Estimates, from a fitted model

For each compound: ML-estimated Young's modulus [GPa]; ML-estimated melting point [K]
Au₃Rb₃Zn₂, 24 770
Cu₂O₇Ta₂, 180 1896
Hf6Fe7 (R-3m), 190 1902
Ta₀.₁V₀.₉C, 460 2933
CN₄Ta₄Ti, 460 2883
Ge₅Ho₂Sc₄Zn, 150 1864
Fe₀.₉₃Pd₀.₀₇, 190 1611
Fe₃N₁.₀₄₈O₀.₀₅, 190 1352
V2.9Co0.1Si, 220 2106
Al₄C₇InV₁₂, 290 2107
Co₇Ta₆, 270 1888
LuPTi, 170 2244
Nb0.95Pt0.05, 110 2370
BiN, 120 1049
YB₂.₈₅Se₂.₈₅, 90 1519
Mg₀.₉Cd₀.₁MnN₂, 220 1658